ML-r²SCAN+rVV10 predicts that the (311) surface of tin selenide SnSe₂ (space group Fd-3m) has a surface energy of 0.45 J/m².